Neural-network predictions for known or invented materials (not first-principles results):

ML-r2SCAN+rVV10 with HSE06 band edges run on MoSi2(110)/Sb2Te3 monolayer contact (remark: this method failed a lab check) finished: n-SBH = -0.2 eV
ML-r2SCAN+rVV10 with HSE06 band edges run on monolayer PtS2 on Ni(111) (remark: this method failed a lab check) finished: n-SBH = 1.2 eV
ML-r2SCAN+rVV10 with HSE06 band edges run on Hf(0001)/Bi2Se3 monolayer contact (remark: this method failed a lab check) finished: n-SBH = -0.5 eV
ML-r2SCAN+rVV10 with HSE06 band edges run on NbSe2/BiOBr monolayer contact (remark: this method failed a lab check) finished: n-SBH = 0.9 eV
ML-r2SCAN+rVV10 with HSE06 band edges run on CoSi2(110)/SnSe2 monolayer contact (remark: this method failed a lab check) finished: n-SBH = 0.3 eV
ML-r2SCAN+rVV10 with HSE06 band edges run on V(110)/GeS monolayer contact (remark: this method failed a lab check) finished: n-SBH = 1.2 eV
ML-r2SCAN+rVV10 with HSE06 band edges run on monolayer BiOCl on TaN(110) (remark: this method failed a lab check) finished: n-SBH = -0.1 eV
ML-r2SCAN+rVV10 with HSE06 band edges run on PdBi2/PdSe2 monolayer contact (remark: this method failed a lab check) finished: n-SBH = 0.6 eV
ML-r2SCAN+rVV10 with HSE06 band edges run on monolayer BiOBr on RhTe2 (remark: this method failed a lab check) finished: n-SBH = 0.2 eV
ML-r2SCAN+rVV10 with HSE06 band edges run on Tl(0001)/MoSi2N4 monolayer contact (remark: this method failed a lab check) finished: n-SBH = 0.0 eV
ML-r2SCAN+rVV10 with HSE06 band edges run on Pb(111)/WSi2N4 monolayer contact (remark: this method failed a lab check) finished: n-SBH = 0.6 eV
ML-r2SCAN+rVV10 with HSE06 band edges run on Ag(110)/ZrS2 monolayer contact (remark: this method failed a lab check) finished: n-SBH = 0.3 eV